Neural-network predictions for known or invented materials:

ML-DFT (r2SCAN) run on BBiTa2 (Cmcm) finished: single-crystal elastic constant C13 = 66 GPa
ML-DFT (r2SCAN) run on Ag3Al2Y (P63/mmc) finished: rms Fermi velocity ⟨v_F²⟩^(1/2) = 6.73 ×10⁵ m/s
ML-DFT (r2SCAN) run on LiSi11NiIr2 (R-3m) finished: reflectivity at 550 nm = 43.1 %
ML-DFT (r2SCAN) run on GeHo6In5 (Cmmm) finished: reflectivity at 450 nm = 58.1 %
ML-DFT (r2SCAN) run on In7Pt4Sr3 (C2/m) finished: reflectivity at 650 nm = 67.4 %
ML-DFT (r2SCAN) run on Cu3Mn3Se8 (R-3m) finished: single-crystal elastic constant C13 = 47 GPa
ML-r2SCAN+U run on Fe3GeMoO12V (P-1), at T = 300 K finished: volumetric specific heat at constant volume = 2.40 MJ/(m³ K)
ML-r2SCAN with independent particles and HSE06's gap run on BrF3GeHY (Cmcm) finished: Abbe number = 21.5
ML-DFT (r2SCAN) run on Ba2Al4Ga7Cu3F18 (P-3m1) finished: cohesive energy E_c = 4.67 eV per atom
ML-hybrid DFT (HSE06) run on AlCs3Li2Se8Sn2 (P422) finished: net magnetic moment μ = 0.000 Bohr magnetons per atom
ML-DFT (r2SCAN) run on Ba2Zn3 (Immm) finished: P-wave velocity V_P = 2.71 km/s
ML-DFT (r2SCAN) run on Ho21MgGa2Ge21Pd14 (Cmcm) finished: ν = 0.271
ML-r2SCAN+rVV10 run on Ga4Sb2SeSn (101) surface (I-4), from the bulk band edges finished: EA = 4.32 eV
ML-r2SCAN with HSE06 band edges run on Al3GaP4 (P-43m), Ce atom occupying a Ga lattice site, at the defect's most favorable μ limit (remark: further charges may be stable) finished: defect formation energy at the valence band maximum (q = +2) = 2.45 eV
ML-r2SCAN+rVV10 run on La4O2PSb (P2/m) finished: resistivity–mean free path product (ρλ) = 29.0 ×10⁻¹⁶ Ω m²
ML-r2SCAN shifted to the HSE06 gap run on AgGeInTe4 (I-4) finished: energy at which direct absorption first reaches 1 per micrometre = 1.57 eV
ML-DFT (r2SCAN) run on Ge8La8Mn7V (P4/nmm) finished: single-crystal elastic constant C12 = 33 GPa
ML-DFT (r2SCAN) run on As3PSi2Zn2 (C2) finished: (e_31,f²/ε)_max = 0.19 GPa
ML-DFT (r2SCAN) run on ScZr2NiAu2Al3 (Amm2) finished: reflectivity at 450 nm = 49.6 %
ML-DFT (r2SCAN) run on MgN2Zn2 (Pc) finished: phonon zero-point energy E_ZP = 60.3 meV atom⁻¹
ML-DFT (r2SCAN) run on Ba3CuZn3 (C2/m) finished: ε″ (interband, 0.5 eV) = 72
ML-r2SCAN+U run on F9O3Pb4 (C2) finished: estimated volume deformation potential of the minimum direct band gap = 0.99 eV
ML-DFT (r2SCAN) run on GaLaPt4 (Cmmm) finished: Young's modulus E = 153 GPa
ML-DFT (r2SCAN) run on InNi4Sn3Sr2 (P-4m2) finished: E_coh with spin-orbit coupling = 3.68 eV per atom